Estimates for ideal, clean interfaces

According to ML-r2SCAN+rVV10, Hf3AlN(001) (Cmcm)/Fe3Al2Si4(001) (Cmcm) has a work of separation per unit area of 3.65 J m-2. At the ML-r2SCAN+rVV10 level, Rh(111) on top of YTaO4(010) (remark: this method failed a lab check: a work of adhesion's change between two substrates) shows an interface separation energy of 0.96 J m-2. According to ML-r2SCAN+rVV10, Mg(0001) (P6_3/mmc)/CsN3(100) (I4/mcm) (remark: this method failed a lab check: work of separation) has a work of separation per unit area of 0.43 J m-2. According to ML-r2SCAN+rVV10, ThSe(100) (Fm-3m)/YGa2(10-11) (P6/mmm) has a work of separation per unit area of 1.41 J m-2. At the ML-r2SCAN+rVV10 level, NiMnSb(110) (F-43m)/Sb2Se3(100) (Pnma) (remark: this method failed a lab check: work of separation) shows a work of separation per unit area of 1.3 J m-2. According to ML-r2SCAN+rVV10, Im-3m Fe(110) on C2/m Al2O3(100) (remark: this method failed a lab check: work of separation) has a work of separation per unit area of 0.82 J m-2. At the ML-r2SCAN+rVV10 level, Cu3Sn(100) (Pmmn)/PbF2(111) (Fm-3m) (remark: this method failed a lab check: work of separation) shows a work of separation per unit area of 0.47 J m-2. At the ML-r2SCAN+rVV10 level, Rh(111) on top of Ti-terminated Ti2GaC(0001) (remark: this method has passed no lab check, and failed one on pairs that react) shows an interface separation energy of 6.03 J m-2. At the ML-r2SCAN+rVV10 level, HfB2(0001) (P6/mmm)/CoSn2(100) (I4/mcm) shows a work of separation per unit area of 3.04 J m-2. According to ML-r2SCAN+rVV10, TiAl(110) (P4/mmm)/CaCN2(01-12) (R-3m) (remark: this method failed a lab check: work of separation) has a work of separation per unit area of 0.76 J m-2. At the ML-r2SCAN+rVV10 level, TiSi2(001) (Cmcm)/PtTe(0001) (R-3m) shows a work of separation per unit area of 1.01 J m-2. At the ML-r2SCAN+rVV10 level, R-3m Ba3Nb2O8(0001) on Pn-3m Cu2O(111) shows a work of separation per unit area of 0.6 J m-2. According to ML-r2SCAN+rVV10, Ti5Si3(10-10) (P6_3/mcm)/Ti3SiC2(0001) (P6_3/mmc) has a work of separation per unit area of 4.35 J m-2. At the ML-r2SCAN+rVV10 level, SrZrO3(110) (Pm-3m)/Pb2ZrTiO6(100) (I4mm) [perovskite (110)] shows a work of separation per unit area of 2.97 J m-2. According to ML-r2SCAN+rVV10, V3B4(001) (Immm)/Ti5Al2C3(0001) (R-3m) has a work of separation per unit area of 4.31 J m-2. According to ML-r2SCAN+rVV10, KPrO2(10-14) (R-3m)/LaTaO4(001) (P2_1/c) has a work of separation per unit area of 0.99 J m-2.